Estimated by a model fitted to DFT

At the surrogate HSE06 level, the W_Hf-Hf_i complex in monoclinic HfO2 shows a binding energy (positive if they attract) (W_Hf(-3) + Hf_i(-1) → W_Hf–Hf_i(-4)) of 2.23 eV.